Formula	Space group	System	Functional	Remark	(0/-1) level relative to the valence band maximum [eV]
LuNbO4	C2/c	Nb on Lu's site	ML-r2SCAN with HSE06 band edges	further charges may be stable	4.66
GaVO4	P2/c	V vacancy	ML-HSE06	further charges may be stable	1.67
trigonal RaSb$_{2}$O$_{6}$	P$\bar{3}$1m, trigonal	$\mathrm{Al_{Sb}}$ defect	ML-r2SCAN with HSE06 band edges	further charges may be stable	2.00
zinc blende ZnO	-	$\mathrm{N_{O}}$ defect	ML-r2SCAN with HSE06 band edges	further charges may be stable	1.65
Cu2SiSe3	Cmc21	N on Se's site	ML-r2SCAN with HSE06 band edges	further charges may be stable	0.05
cubic ZnO$_{2}$ (zinc dioxide)	Pa$\bar{3}$, cubic	$\mathrm{N_{O}}$ defect	ML-HSE06	further charges may be stable	2.01
orthorhombic SrB$_{2}$O$_{4}$ (strontium metaborate)	Pbcn, orthorhombic	$\mathrm{H_{O}}$ defect	ML-HSE06	further charges may be stable	5.05
NaCa2CuSe2O9	P312	interstitial Cu	ML-HSE06	further charges may be stable	2.11
triclinic ordered Ge$_{0.3125}$Si$_{0.6875}$	P1, triclinic	$\mathrm{Al_{Ge}}$ defect	ML-HSE06	further charges may be stable	0.02
monoclinic beryllium arsenide (BeAs$_{2}$)	C2/c, monoclinic	$\mathrm{C_{As}}$ defect	ML-r2SCAN with HSE06 band edges	further charges may be stable	0.01
cubic Y$_{2}$O$_{3}$ (yttrium(III) oxide)	Ia$\bar{3}$, cubic	$\mathrm{Nb_{Y}}$ defect	ML-HSE06	further charges may be stable	5.13
Mg3Al3NbSi2O14	P321	Ti on Nb's site	ML-HSE06	further charges may be stable	1.25
α-La$_{2}$W$_{2}$O$_{9}$	-	$\mathrm{H_{i}}$ defect	ML-HSE06	further charges may be stable	4.24
trigonal magnesium cadmium arsenide (Mg$_{2}$CdAs$_{2}$)	P3m1, trigonal	$\mathrm{Cr_{Mg}}$ defect	ML-HSE06	further charges may be stable	0.63
monoclinic PdSeO$_{3}$ (palladium(II) selenite)	C2/m, monoclinic	$\mathrm{N_{O}}$ defect	ML-HSE06	further charges may be stable	1.69
LuGa3O6	Ibam	interstitial O	ML-DD-RSH-CAM	further charges may be stable	3.61